Task: estimate the ML-r²SCAN+rVV10 result for K<sub>2</sub>RbGaP<sub>2</sub>(010) surface (space group Ibam) (from the bulk band edges).
Answer: ionization potential (IP) 1.89 eV

Task: estimate the ML-r²SCAN+U result for the (010) surface of PbCrO(SbO4) (space group P-1) (from the bulk band edges).
Answer: ionization potential (IP) 5.42 eV

Task: estimate the ML-r²SCAN+rVV10 result for BaCdS<sub>2</sub>(001) surface (space group Pnma) (from the bulk band edges).
Answer: ionization potential (IP) 6.17 eV

Task: estimate the ML-r²SCAN+U result for MnSbCrO<sub>4</sub>(100) surface (space group C2) (from the bulk band edges).
Answer: ionization potential (IP) 4.69 eV